Estimated by a model fitted to DFT

At the ML-predicted r2SCAN+rVV10 level, P213 RhSi(100) on P6222 CrSi2(10-10) (remark: this method failed a lab check: work of separation) shows a separation work of 3.1 J/m2.
At the ML-predicted r2SCAN+rVV10 level, cubic Pd₃Sn(110)/rhombohedral TlBiTe₂(101̄4) (remark: this method failed a lab check: work of separation) shows a separation work of 1.79 J/m2.
According to ML-predicted r2SCAN+rVV10, cubic SrS(100)/hexagonal SrAs(101̄0) has a separation work of 0.66 J/m2.
At the ML-predicted r2SCAN+rVV10 level, monoclinic ZrSe₃(001)/palmierite-type Ba₃P₂O₈(0001) shows a separation work of 0.28 J/m2.
At the ML-predicted r2SCAN+rVV10 level, P63mc GaN(11-20) on Pm-3m TlCl(100) shows a separation work of 0.47 J/m2.
At the ML-predicted r2SCAN+rVV10 level, the Pd(111)–γ-LiAlO2-type LiAlO₂(100) interface (remark: this method failed a lab check: a work of adhesion's change between two substrates) shows an ideal work of separation (W_sep) of 0.73 J/m2.
At the ML-predicted r2SCAN+rVV10 level, hexagonal Pd₂Si(0001)/fcc Pb(111) shows a separation work of 1.94 J/m2.
According to ML-predicted r2SCAN+rVV10, cubic TiC(100)/cubic BAs(100) (remark: this method failed a lab check: work of separation) has a separation work of 1.91 J/m2.
At the ML-predicted r2SCAN+rVV10 level, B2 TbMg(100)/fluorite-type PtIn₂(111) shows a separation work of 2.53 J/m2.
According to ML-predicted r2SCAN+rVV10, the Au(001)–TiSi₂(001) (C49 type) interface (remark: this method has passed no lab check, and failed one on pairs that react) has an ideal work of separation (W_sep) of 2.69 J/m2.
At the ML-predicted r2SCAN+rVV10 level, the RuAl(110)–cubic perovskite-type SrVO₃(110) interface (remark: this method has passed no lab check, and failed one on pairs that react) shows an ideal work of separation (W_sep) of 1.8 J/m2.
According to ML-predicted r2SCAN+rVV10, Pnma SrNbO3(010) on Pnnm OsP2(101) (remark: this method failed a lab check: work of separation) has a separation work of 2.23 J/m2.